Surrogate-model predictions

With ML-predicted HSE06, we obtain for Be on Al's site next to interstitial Co in wurtzite AlN (P63mc) a complex binding energy for (Be_Al-Co_i)⁺ formed from Be_Al⁻ + Co_i²⁺ (energy released on pairing) of 2.03 eV.
With ML-predicted HSE06, we obtain for C on O's site next to interstitial Co in wurtzite BeO (P63mc) (remark: shallow levels aren't counted) a charge-state transition level (4+/3+) referenced to the VBM of 1.01 eV.
With surrogate HSE06, we obtain for diffusion of silicon-site nickel via silicon vacancies in SiC (carborundum) (F-43m) (3C, charge state +2) a migration barrier of 5.91 eV.
Calculations on the oxygen–aluminum complex (O_i–Al_Zr) in monoclinic zirconium(IV) oxide with ML-predicted HSE06 (remark: shallow levels aren't counted) yield a charge-state transition level (2+/+) under the CBM of 4.63 eV.
Calculations on Ga on Al's site next to Ta on Al's site in theta-Al2O3 (C2/m) with surrogate HSE06 (remark: shallow levels aren't counted) yield a charge-state transition level (-/2-) referenced to the VBM of 6.4 eV.
With ML-estimated r2SCAN, we obtain for I migration by the vacancy mechanism in HfO2 (Pca21) (polar orthorhombic, on O's site, paired with a vacancy of O, charge +3) a migration barrier of 2.06 eV.
Calculations on the hydrogen–antimony complex (H_i–Sb_W) in 2H-tungsten(IV) selenide (P63/mmc) with ML-predicted HSE06 yield a complex binding energy for neutral pair from neutral constituents (energy released on pairing) of 1.77 eV.
Calculations on a defect pair of the vanadium interstitial and a substitutional platinum dopant in diamond cubic elemental silicon with ML-predicted HSE06 (remark: shallow levels aren't counted) yield a charge-state transition level (2+/+) referenced to the VBM of 0.04 eV.
Calculations on the chlorine–nitrogen complex (Cl_i–N_As) in zinc-blende gallium monoarsenide with ML-estimated HSE06 (remark: shallow levels aren't counted) yield a charge-state transition level (0/-) referenced to the VBM of 0.79 eV.
Calculations on the oxygen–cobalt complex (O_Si–Co_Si) in zinc-blende Si0.5Ge0.5 (long-range-ordered alloy) with ML-estimated HSE06 yield a complex binding energy for (Co_Si-O_Si)⁰ formed from Co_Si⁰ + O_Si⁰ (energy released on pairing) of 0.61 eV.
With ML-predicted HSE06, we obtain for the niobium–lanthanum complex (Nb_B–La_B) in h-boron nitride (P63/mmc) (remark: shallow levels aren't counted) a charge-state transition level (0/-) referenced to the VBM of 4.78 eV.
Calculations on Mo migration by the vacancy mechanism in In2O3 (Ia-3) (bixbyite, on In's site, paired with a vacancy of In, charge -2) with ML-r2SCAN yield a migration barrier of 2.97 eV.
Calculations on the selenium–arsenic complex (Se_O–As_Si) in α-quartz silicon(IV) oxide with estimated HSE06 yield a complex binding energy for (As_Si-Se_O)⁺ formed from As_Si⁺ + Se_O⁰ (energy released on pairing) of 1.01 eV.
Calculations on the gallium–gallium complex (Ga_P–Ga_P) in zinc-blende indium monophosphide (F-43m) with ML-HSE06 (remark: shallow levels aren't counted) yield a charge-state transition level (2+/0) referenced to the VBM of 0.62 eV.
With surrogate HSE06, we obtain for the copper–sulfur complex (Cu_i–S_C) in cubic diamond (carbon) (remark: shallow levels aren't counted) a charge-state transition level (0/-) referenced to the VBM of 4.47 eV.
Calculations on interstitial molybdenum (Mo_i) diffusion in ZnO (zinc monoxide) (P63mc) (wurtzite, charge state +4) with estimated r2SCAN yield a migration barrier of 1.32 eV.
Calculations on the sulfur–manganese complex (S_N–Mn_Ga) in wurtzite gallium mononitride (P63mc) with estimated HSE06 (remark: shallow levels aren't counted) yield a charge-state transition level (+/0) under the CBM of 1.98 eV.
With ML-HSE06, we obtain for the fluorine–nitrogen complex (F_i–N_O) in beta-gallium sesquioxide (C2/m) a complex binding energy for (N_O-F_i)²⁺ formed from N_O²⁺ + F_i⁰ (energy released on pairing) of 1.63 eV.
Calculations on the lanthanum–aluminum complex (La_Ge–Al_Ge) in quartz-type germanium(IV) oxide with ML-estimated HSE06 (remark: shallow levels aren't counted) yield a charge-state transition level (2+/+) referenced to the VBM of 0.55 eV.
Calculations on interstitial tantalum (Ta_i) diffusion in ZnTe (zinc telluride) (F-43m) (zinc-blende, charge state +1) with ML-HSE06 yield a migration barrier of 1.4 eV.
Calculations on the lanthanum–gallium complex (La_Si–Ga_Hf) in HfSiO4 (hafnium(IV) silicate) (I41/amd) with ML-predicted HSE06 (remark: shallow levels aren't counted) yield a charge-state transition level (2+/+) referenced to the VBM of 0.19 eV.
With estimated HSE06, we obtain for Te migration by the interstitial mechanism in TiO2 (P42/mnm) (rutile, charge +2) a migration barrier of 1.32 eV.
With ML-HSE06, we obtain for the manganese–bromine complex (Mn_i–Br_O) in InGaZnO4 (indium gallium zinc oxide) (P2/m) (long-range-ordered alloy) (remark: shallow levels aren't counted) a charge-state transition level (4+/3+) referenced to the VBM of 0.65 eV.
With ML-HSE06, we obtain for the yttrium–aluminum complex (Y_Zr–Al_Si) in zircon (ZrSiO4) a complex binding energy for (Al_Si-Y_Zr)⁻ formed from Al_Si⁰ + Y_Zr⁻ (energy released on pairing) of 0.09 eV.